Surrogate-model predictions

I4/mcm W5Si3(101) on Cmcm ZrSi(001)
functional: ML-predicted r²SCAN+rVV10
work per unit area to separate the interface into two free surfaces: 4.36 J/m²

Fm-3m ThN (100) on P21/m Ir4Si5 (001)
functional: ML-predicted r²SCAN+rVV10
work per unit area to separate the interface into two free surfaces: 2.66 J/m²